Neural-network predictions for real and hypothetical materials (not simulated directly)

According to ML-r2SCAN+U, ThRb2I4F2 (No. 12) has a predicted band gap of 3.47 eV. At the ML-DFT-r2SCAN level, Ta3B2S (No. 194) shows a predicted band gap of 0.00 eV.